Calculated results with some random noise added

monoclinic HfO2 [P21/c], S on O's site next to interstitial F; approximate HSE06 hybrid DFT (remark: S_O–F_i(+6) can rearrange into a lower defect; S_O–F_i(+6) may not be converged; S_O–F_i(+5) can rearrange into a lower defect; the host may rearrange around S_O–F_i(+5); S_O–F_i(+5) may not be converged; S_O–F_i can rearrange into a lower defect); (5+/6+) transition level above the valence band: 0.7 eV